Surrogate-model predictions for materials that may not exist.

Pnnm InS(010) on F-43m InP(111)A, fit 2 by ML-r²SCAN+rVV10 (remark: this method failed a lab check) -> work of separation 1.26 J/m²
TiTaCrIr in F-43m, cubic by ML-DFT-r2SCAN -> plasma frequency 2.98 eV
C12H13NO4 in P-1, neutral H vacancy, H-rich by ML-DFT-r2SCAN -> defect formation energy 1.87 eV
ZrTi$_2$Ni in Cmcm, orthorhombic by ML-DFT-r2SCAN -> plasma frequency 2.81 eV
Be2SnSiN4 in Pmc21, (010) surface by ML-DFT-r2SCAN -> surface energy 1.50 J/m²
amorphous Ti66Bi24La10 oxide by ML-r²SCAN+rVV10 (remark: a learned potential made the glass) -> formation energy -2.97 eV/atom
orthorhombic Sr$_2$SnS$_4$(100) grown on hexagonal Ru(10-10) by ML-r²SCAN+rVV10 (remark: this method failed a lab check) -> work of separation 2.29 J/m²
amorphous Ta67N33 oxide by ML-r²SCAN+rVV10 (remark: a learned potential made the glass) -> Young's modulus 82 GPa
a-Ge$_{30}$Se$_{30}$Sb$_{21}$Al$_{19}$ by ML-DFT-r2SCAN (remark: a learned potential made the glass) -> static dielectric constant 20.1
Al2Ga2Cu7S12 in Aem2 by ML-DFT-r2SCAN -> bulk modulus 81 GPa
amorphous Si57La34B9 oxide by ML-r²SCAN+rVV10 (remark: a learned potential made the glass) -> density 3.92 g/cm³
Rb$_3$TaS$_4$ in Pnma, orthorhombic by ML-r²SCAN+rVV10 -> energy of formation -1.49 eV per atom